A fitted model's guesses for known or invented materials (not calculations).

According to ML-DFT-r2SCAN, the (10-1) surface of Rb2AuGa (P21/m) has an adsorption energy of CH3 by r2SCAN of 0.7 eV. At the ML-r2SCAN and r2SCAN+rVV10 level, Sc2ZrSe5 (Pnma) shows an electronic permittivity of 11. According to ML-r2SCAN and HSE06, BaMnPF (Pm, monoclinic) has a static dielectric constant of 13. At the ML-DFT-r2SCAN level, amorphous Al0.59Si0.41O1.304N0.267 (remark: a learned potential made the glass) shows a formation energy of -2.7 eV/atom. According to ML-r2SCAN with HSE06 band edges, interstitial O in ZrSiO4 (I41/amd) (in the growth that favours it most) (remark: further charges may be stable) has a formation energy with Fermi level in mid gap of 3.4 eV. According to ML-DFT-r2SCAN, a (100)-oriented As3O6N surface (Pa-3, cubic) has an ionization potential of 7.1 eV. According to ML-GW (G0W0 from HSE06), Ag2HgGeSe3S (Cm, monoclinic) has an estimated band gap of 0.9 eV. According to ML-DFT-r2SCAN, YbPdGe2 (Pmm2) has a formation energy of -0.7 eV per atom. At the ML-r2SCAN, quasi-harmonic to first order level, NdSiC6 (P6/mmm, hexagonal) shows a mean linear thermal expansion at 300 K by r2SCAN of 9 10⁻⁶/K. At the ML-DFT-r2SCAN level, MgCuInS3 (Cmcm, orthorhombic) shows a mean electron effective mass of 0.27 electron masses. At the ML-r2SCAN+rVV10 level, the HfCl2 bilayer (remark: this method failed a lab check) shows a work of separation of 0.26 J/m². At the ML-r2SCAN+rVV10 level, amorphous Si70H30 at 2.319 g/cm³ (remark: a learned potential made the glass) shows a Young's modulus of 101 GPa. According to ML-DFT-r2SCAN, CdAc2S4 (P21/c, monoclinic) (temperature: 300) has a mean lattice thermal conductivity with one isotope of each element at 300 K by the Boltzmann equation in r2SCAN of 0.9 W/(m K). According to ML-DFT-r2SCAN, the (10-14) surface of ThNbB4 (P6/mmm) has a work function of 3.3 eV. At the ML-DFT-r2SCAN level, Nb as a dilute alloying solute in bcc Mo shows a heat of solution from its element of -0.5 eV. According to ML-r2SCAN, quasi-harmonic to first order, Ca7HfAl2As6O21 (P-1, triclinic) has a mean linear thermal expansion at 300 K by r2SCAN of 7 10⁻⁶/K. At the ML-r2SCAN+rVV10 with HSE06 band edges level, a Sn (100) coating on corundum-structured In2O3 (01−12) shows an electron barrier of -0.3 eV. According to ML-DFT-PBEsol, Zr3Rh2 (R-3m, rhombohedral) has a shear modulus of 47 GPa. According to ML-r2SCAN with HSE06 band edges, a copper interstitial (Cu_{i}) in Cu3VSe4 (P-43m, cubic) (remark: further charges may be stable) has a transition level above valence band (+1/0) of 1.0 eV. At the ML-DFT-r2SCAN level, Ti5Mn2Nb10Sn3 (P42/mmc) shows a bulk modulus of 141 GPa. According to ML-HSEsol, ordered Cd0.5Zn0.5P2 (Pc, monoclinic) has a static dielectric constant of 10. At the ML-r2SCAN and HSE06 level, HfGe3O8 (P2/c) shows an electronic permittivity of 4.0. According to ML-DFT-r2SCAN, amorphous Si0.67Al0.33O0.917N0.612 (remark: a learned potential made the glass) has an estimated gap with tail states of 3.6 eV. According to ML-r2SCAN+rVV10, the Cd (0001)/MoS2 monolayer junction has a unrelaxed work of separation of 0.5 J/m². At the ML-r2SCAN+rVV10 level, amorphous Ta7As4Te13Se76 (remark: a learned potential made the glass) shows a density of 4.8 g/cm³. According to ML-DFT-r2SCAN, a (0001)-oriented RbRhS2 surface (R-3m, rhombohedral) has an ionization potential of 1.4 eV. According to ML-r2SCAN+rVV10, amorphous Ta49Se42S9 (remark: a learned potential made the glass) has a Young's modulus of 80 GPa. At the ML-r2SCAN+rVV10 with HSE06 band edges level, rhombohedral NaN3 (01-12) with a rhombohedral Ti8C5 (0001) overlayer (remark: this method failed a lab check) shows an electron barrier of 1.8 eV. At the ML-r2SCAN+U level, Ba6Ce3Y2Ge3O21 (Immm, orthorhombic) shows an estimated band gap of 2.4 eV. According to ML-r2SCAN+rVV10 with HSE06 band edges, the cubic CsBr (110)/anosovite-type Ta3N5 (110) interface has a valence offset (film less substrate) of -1.5 eV. According to ML-DFT-r2SCAN, NaGaSn2O6 (C2/c) has a static dielectric constant of 10. According to ML-r2SCAN+rVV10, a (10-1)-oriented C8H16 surface (P21/c, monoclinic) has an ionization potential of 7.0 eV.